# Values estimated by a neural network for real and hypothetical materials (not simulated directly)

K3Ta2TcO8F (P21/m)
functional: ML-DFT-r2SCAN
hole effective mass: 3.1 m_e

ZnBe4Te5 (R3m)
functional: ML-r2SCAN+rVV10
hole effective mass: 0.5 m_e

TlCr3S5 (C2/m)
functional: ML-r2SCAN+rVV10
hole effective mass: 1.7 m_e

Ce4AuN4I3 (Amm2)
functional: ML-DFT-r2SCAN
hole effective mass: 3.1 m_e

In2TeSe4 (C2)
functional: ML-r2SCAN+rVV10
hole effective mass: 1.1 m_e

CaCd2ZnS4 (Pc)
functional: ML-DFT-r2SCAN
hole effective mass: 1.8 m_e

C16H12Cl3RuO3 (P-1)
functional: ML-r2SCAN+rVV10
hole effective mass: 18 m_e

BiGeS4 (C2/m)
functional: ML-r2SCAN+rVV10
hole effective mass: 0.9 m_e

ordered Mg0.4Cd0.2Zn0.4S (I-4m2)
functional: ML-DFT-r2SCAN
hole effective mass: 1.2 m_e

Cs2K2ReSb3O12 (I-4)
functional: ML-DFT-r2SCAN
hole effective mass: 7 m_e

Mg3AlGa2F15 (Pmm2)
functional: ML-r2SCAN+U
hole effective mass: 11 m_e

Na4SiO4 (Cmcm)
functional: ML-DFT-r2SCAN
hole effective mass: 9 m_e